Estimated by a model fitted to DFT

Task: estimate the ML-r2SCAN+rVV10 result for cubic Ge(100) covered by cubic ZnAl₂O₄(100).
Answer: work of separation W_sep 1.83 J/m^2